Surrogate-model predictions

monoclinic HfO2 [P21/c], interstitial Cu next to interstitial Li by ML-predicted HSE (remark: shallow levels aren't counted) -> (-2/0) defect level above the top of the valence band 5.6 eV